Values estimated by a neural network for real and hypothetical materials (not simulated directly):

| Compound | Symmetry | Functional | Δn(589 nm) |
|---|---|---|---|
| Rb₉Cu₃S₄O₂ | P6₃mc, hexagonal | ML-r²SCAN shifted to the HSE06 gap | 0.049 |
| Sr₂ScHO₃ | P4/nmm, tetragonal | ML-r²SCAN shifted to the HSE06 gap | 0.0211 |
| P2MoO8 | Cmm2 | ML-r²SCAN+rVV10 shifted to the HSE06 gap | 0.162 |
| Si₁₂H₁₀N₂O₅Pb | Cc, monoclinic | ML-r²SCAN+rVV10 shifted to the HSE06 gap | 0.074 |